Estimated by a model fitted to DFT

As on Si's site next to interstitial Li in diamond cubic Si [Fd-3m] was studied in ML-estimated HSE06, where its binding energy (positive if they attract) (As_Si(+1) + Li_i(+1) → As_Si–Li_i(+2)) equals -0.47 eV.